Compound & Functional & Remark & Schottky barrier to the conduction band [eV] \\
\hline
V$_{5}$Si$_{3}$/AlSb(110) Schottky junction & ML-r²SCAN with HSE06 band edges & this method failed a lab check & 0.82 \\
Hf$_{5}$Si$_{3}$/Si(100) Schottky junction, with segregated Zr & ML-r²SCAN with HSE06 band edges & this method failed a lab check & 0.27 \\
MgRh/InGaAs$_{2}$(110) Schottky junction & ML-r²SCAN with HSE06 band edges & this method failed a lab check & -0.02 \\
Zr2Rh on InP(001) & ML-r²SCAN with HSE06 band edges & this method failed a lab check & 0.25 \\
Zr$_{2}$Co/6H-SiC(0001) Schottky junction & ML-r²SCAN with HSE06 band edges & this method failed a lab check & 0.84 \\
VPt$_{2}$/ZnS(001) Schottky junction & ML-r²SCAN with HSE06 band edges & this method failed a lab check & 1.28 \\
Sc$_{5}$Si$_{3}$/α-Ga$_{2}$O$_{3}$(0001) Schottky junction & ML-r²SCAN with HSE06 band edges & this method failed a lab check & -0.08 \\
CaAl2 on AlGaAs2(001) & ML-r²SCAN with HSE06 band edges & this method failed a lab check & 0.57 \\
FeGe/InAlAs$_{2}$(110) Schottky junction & ML-r²SCAN with HSE06 band edges & this method failed a lab check & 0.47 \\
LaRh$_{3}$/O-terminated diamond(111) Schottky junction & ML-r²SCAN with HSE06 band edges & this method failed a lab check & 4.25 \\
Hf/N-terminated diamond(110) Schottky junction & ML-r²SCAN with HSE06 band edges & this method failed a lab check & 2.86 \\
YPt$_{2}$/3C-SiC(100) Schottky junction & ML-r²SCAN with HSE06 band edges & this method failed a lab check & 0.66 \\
AuZn/InGaP$_{2}$(110) Schottky junction & ML-r²SCAN with HSE06 band edges & this method failed a lab check & 1.06 \\
V$_{3}$B$_{2}$/ZnO(10$\bar{1}$0) Schottky junction & ML-r²SCAN with HSE06 band edges & this method failed a lab check & -0.08 \\
TaRh$_{3}$/AlN(0001) Schottky junction & ML-r²SCAN with HSE06 band edges & this method failed a lab check & 3.25 \\
PtSb/InGaAs$_{2}$(110) Schottky junction & ML-r²SCAN with HSE06 band edges & this method failed a lab check & 0.06 \\